Approximate values from a learned model for known or invented materials.

When the aluminum antimonide/In0.4375Al0.5625As0.9375Sb0.0625 heterojunction, coherently strained to (001)-oriented InP is calculated with ML-HSE06+SOC (remark: this method failed a lab check), the conduction band offset Ec(In0.4375Al0.5625As0.9375Sb0.0625) − Ec(AlSb) is -0.34 eV.
We ran ML-HSE06+SOC on In0.5625Al0.4375P/Si0.78125Ge0.21875 on Si0.75Ge0.25(110) (remark: this method failed a lab check) and found that its conduction band offset Ec(Si0.78125Ge0.21875) − Ec(In0.5625Al0.4375P) is -0.04 eV.